Estimated by a model fitted to DFT

Al2O3 (R-3c), P migration by the vacancy mechanism, corundum, on O's site, paired with a vacancy of O, charge -1 by ML-estimated r2SCAN meta-GGA -> migration barrier 4.81 eV
o-HfO$_2$ (Pca2$_1$, orthorhombic), Lu substitutional on Hf paired with a Cu substitutional on Hf by surrogate HSE06 hybrid DFT (remark: shallow levels aren't counted) -> transition level above valence band (+1/0) 0.6 eV
zinc-blende SiC, Sc substitutional on Si paired with a Be substitutional on Si by ML-predicted HSE06 hybrid DFT -> binding energy (positive if they attract) (Be_Si(0) + Sc_Si(0) → Be_Si–Sc_Si(0)) 0.89 eV
ordered Hf$_{0.5}$Zr$_{0.5}$O$_2$ (Pc, monoclinic), Li substitutional on Zr paired with a Be substitutional on Zr, atomically ordered alloy by surrogate HSE06 hybrid DFT (remark: shallow levels aren't counted) -> transition level above valence band (0/-1) 1.09 eV
m-ZrO$_2$, N interstitial paired with a Li interstitial by ML-estimated HSE06 hybrid DFT -> binding energy (positive if they attract) (Li_i(+1) + N_i(+1) → Li_i–N_i(+2)) 0.11 eV